Machine-learning estimates, not calculations

At the ML-predicted HSE06 level, the Be_Hf–H_i center in monoclinic HfO2 shows a binding energy (positive if they attract) (between neutral defects) of 5.19 eV.
At the ML-estimated HSE06 level, the Sc_Zr–Sn_Zr center in monoclinic ZrO2 (remark: shallow levels aren't counted) shows a transition level below conduction band (+1/0) of 4.82 eV.
According to ML-predicted HSE06, the C_Al–Ca_Al center in wurtzite AlN (P6_3mc) (remark: shallow levels aren't counted) has a transition level above valence band (-2/-3) of 5.37 eV.
At the ML-estimated HSE06 level, the As_Ga–Hf_Ga center in zinc-blende GaAs (remark: shallow levels aren't counted) shows a transition level above valence band (+2/+1) of 0.43 eV.
According to ML-HSE06, carbon interstitial migration in bixbyite Sc2O3 (q=0) has a migration barrier of 2.09 eV.
According to ML-estimated HSE06, Mo on Ga's site next to interstitial Na in β-Ga2O3 (C2/m) (remark: shallow levels aren't counted) has a transition level above valence band (+4/+3) of 1.01 eV.
At the ML-predicted r2SCAN level, vacancy-mediated chlorine diffusion on the fluorine sublattice in fluorite-type CaF2 (q=-1) shows a migration barrier of 2.74 eV.
At the ML-estimated HSE06 level, Se on Si's site next to interstitial O in 4H-SiC (P63mc) (remark: shallow levels aren't counted) shows a transition level above valence band (0/-2) of 3 eV.
At the ML-estimated HSE06 level, the Ag_Al–F_O center in sapphire (Al2O3) (remark: shallow levels aren't counted) shows a transition level above valence band (-1/-3) of 7.83 eV.
At the ML-estimated HSE06 level, vacancy-mediated chlorine diffusion on the oxygen sublattice in zircon-type ZrSiO4 (q=+1) shows a migration barrier of 4.3 eV.
At the ML-estimated HSE06 level, the Be_In–La_Ga center in InGaZnO4 (P2/m) (an ordered alloy) (remark: shallow levels aren't counted) shows a transition level above valence band (0/-1) of 1.07 eV.
At the ML-predicted HSE06 level, the As_O–W_La center in rhombohedral perovskite LaAlO3 (remark: shallow levels aren't counted) shows a transition level above valence band (+2/+1) of 2.62 eV.